Rough figures, taken from calculations and perturbed at random

GaN, Cd at the Ga position paired with Li at an interstitial site by approximate HSE06 -> pairing energy (positive = bound) for neutral pair from neutral constituents 2.84 eV
ZnO, Cu at the Zn position paired with In at the Zn position by approximate HSE06 -> pairing energy (positive = bound) for neutral pair from neutral constituents 0.62 eV
4H-SiC, P at the Si position paired with a Si-site vacancy by approximate HSE06 (remark: P_Si–v_Si can rearrange into a lower defect) -> E_c − ε(0/-1) 1.6 eV
rutile SnO2 (#136), C at the O position by approximate HSE06 (remark: C_O(+4) may not be converged; the host may rearrange around C_O(+4)) -> ε(+4/+2) − E_v 1.31 eV
Si, Bi at a substitutional site paired with In at a substitutional site by approximate HSE06 -> pairing energy (positive = bound) for Fermi level at the conduction band minimum 0.81 eV
AlN, Ga at the Al position paired with interstitial N by approximate HSE06 -> pairing energy (positive = bound) for (Ga_{Al}-N_{i})⁻³ formed from Ga_{Al}⁰ + N_{i}⁻³ 0.41 eV
HfO2 (Pca21), O vacancy by approximate HSE06 -> ε(0/-1) − E_v 5.04 eV
2H-WSe2, Cl at the Se position paired with a W-site vacancy by approximate HSE06 -> pairing energy (positive = bound) for (Cl_{Se}-V_{W})⁰ formed from Cl_{Se}⁺¹ + V_{W}⁻¹ 1.61 eV
Y2O3 (#206), In interstitial migration, bixbyite, q = +3 by approximate r2SCAN -> barrier to long-range migration in three dimensions 1.44 eV
monoclinic ZrO2 (#14), Ge at the Zr position paired with Si at the Zr position by approximate HSE06 -> pairing energy (positive = bound) for (Ge_{Zr}-Si_{Zr})⁺¹ formed from Ge_{Zr}⁰ + Si_{Zr}⁺¹ -0.25 eV
BN (#194), Sb interstitial migration, hexagonal, q = -1 by approximate r2SCAN (remark: The lowest form's or the saddle's largest moves, in the smaller cell and then in HSE06, add up to over 0.8 Å, so HSE06's value is less sure) -> 2D migration barrier in the (0 0 1) plane 0.18 eV
β-Ga2O3 (C2/m), Ca on Ga's site next to interstitial H by approximate HSE06 -> ε(+1/0) − E_v 0.68 eV
α-Al2O3 (#167), Hf at the Al position paired with La at the Al position by approximate HSE06 (remark: some electrons of Hf_Al–La_Al(-2) may be the host's own; the host may rearrange around Hf_Al–La_Al(-2); some electrons of Hf_Al(-2) may be the host's own) -> pairing energy (positive = bound) for (Hf_{Al}-La_{Al})⁻² formed from Hf_{Al}⁻² + La_{Al}⁰ 1 eV
InGaZnO4 (#10), B interstitial migration, ordered crystalline, q = +3 by approximate r2SCAN -> migration barrier height along [0 1 0] 1.41 eV
zircon-type HfSiO4, Al at the Si position paired with P at the Si position by approximate HSE06 (remark: Al_Si–P_Si(-2) has rearranged away from the named sites) -> ε(0/-2) − E_v 5.8 eV
ZnTe, Te-vacancy-assisted migration of Te-site Cl, q = +1 by approximate r2SCAN -> barrier to long-range migration in three dimensions 1.94 eV
SiO2 (#154), O-vacancy-assisted migration of O-site C, α-quartz, q = 0, unpaired electrons: 2 by approximate r2SCAN (remark: The r2SCAN search in the smaller supercell gave a path whose top lies 0.2 eV above this path's highest saddle in that same cell) -> barrier to long-range migration in three dimensions 4.29 eV
zinc-blende GaAs (F-43m), As on Ga's site next to Zn on Ga's site by approximate HSE06 -> ε(0/-1) − E_v 0.61 eV
bixbyite In2O3 (#206), Mo at the In position paired with Sn at the In position by approximate HSE06 -> E_c − ε(+4/+3) 1.46 eV
zinc-blende SiGe (F-43m), Sn on Ge's site next to a vacancy of Si, an ordered alloy by approximate HSE06 (remark: Sn_Ge(0) can rearrange into a lower defect) -> pairing energy (positive = bound) for (Sn_{Ge}-V_{Si})⁻¹ formed from Sn_{Ge}⁰ + V_{Si}⁻¹ 1.19 eV
sinoite (Si2N2O), B at the Si position paired with a N-site vacancy by approximate HSE06 (remark: B_Si–v_N(+2) can rearrange into a lower defect; B_Si–v_N can rearrange into a lower defect) -> ε(+2/0) − E_v 0.66 eV
Ge, C at a substitutional site paired with H at an interstitial site by approximate HSE06 -> pairing energy (positive = bound) for Fermi level at the valence band maximum 0.55 eV
HfZrO4 (Pc), Y on Zr's site next to a vacancy of O, an ordered alloy by approximate HSE06 -> pairing energy (positive = bound) for (Y_{Zr}-V_{O})⁺² formed from Y_{Zr}⁰ + V_{O}⁺² 0.32 eV
rutile TiO2 (P42/mnm), Al on Ti's site next to Ga on Ti's site by approximate HSE06 (remark: sensitive to the host's soft mode; the host may rearrange around Al_Ti–Ga_Ti(+1)) -> pairing energy (positive = bound) for (Al_{Ti}-Ga_{Ti})⁺¹ formed from Al_{Ti}⁺¹ + Ga_{Ti}⁰ 0.67 eV